Learned estimates of DFT results for real and hypothetical materials

When trigonal As1 Ga1 Ge1 Se1 (space group No. 156) (carriers: electrons) is calculated with ML-HSE06 with spin-orbit coupling where it matters, over all directions, the conduction-band effective mass is 0.247 m₀.